{"compound": "La2RuZnC", "space_group": "P4/mmm", "method": "ML-r2SCAN", "universal anisotropy index A^U": 3.0}